Estimates for ideal, clean interfaces

Task: estimate the ML-estimated r2SCAN+rVV10 result for CaMg₂As₂(0001) covered by AlTi₄N₃(0001) (remark: this method failed a lab check: work of separation).
Answer: work per unit area to separate the interface into two free surfaces 1.92 J/m2

Q: What does ML-estimated r2SCAN+rVV10 give for hexagonal CdSe(101̄0) covered by Ge₂Sb₂Te₅(0001)?
A: The work per unit area to separate the interface into two free surfaces is 0.34 J/m2.

Q: What does ML-estimated r2SCAN+rVV10 give for BaTi₂O₅(001) covered by Bi₂O₂Se(103)?
A: The work per unit area to separate the interface into two free surfaces is 0.82 J/m2.

Task: estimate the ML-estimated r2SCAN+rVV10 result for Pm-3m TiIr3(100) on Ibam Ti6Ge5(010).
Answer: work per unit area to separate the interface into two free surfaces 4.67 J/m2